Estimates, from a fitted model

# ML-estimated bulk modulus [GPa]; ML-estimated shear modulus [GPa]
europium(II) molybdate, 89 41.4
magnesium germanium phosphide, 71 32.9
Mn4Zn3F14, 92 32.1
InRu2C, 211 90
NbN0.96As0.1, 282 156
Ba6MgRuN3F9, 62 30.1
I2O7, 28.2 23.7
Ba2IrS4, 58 25.2
MoSi [P-6m2], 223 142
NaGaPd2O6, 87 45.6
Al3GaS4, 32.1 20.0
Se3Sb3.06Te3.94, 30.1 13.5
In0.539Zr0.45Nb2.55Te4, 73 36.5
MgPt2, 174 64
KP3, 14.5 9.0
AuRhP, 172 50.0
Al4TeSe7, 24.0 15.7
Ta2Cr2Se11, 37.2 22.4
CdPbSe2 [F-43m, No. 216], 42.2 17.9
BeIn2S4, 62 25.4
platinum hydride, 215 51
CaNbF7, 31.3 22.4
CeEu2S4, 74 33.1
Al2Zr2O7 [Fd-3m, No. 227], 210 121
Ce3GeN, 79 41.5
Zr3Pb3N8, 137 74
V2TiO7, 58 37.1
Ni2Mo3C0.85N0.15, 321 129
HfSi0.9312P0.0388, 158 100
lithium hexafluoroiridate(IV), 47.2 25.7
Mg3P1.99Te0.01, 61 31.3
Sc2CdTe4 [Fd-3m, No. 227], 50 17.5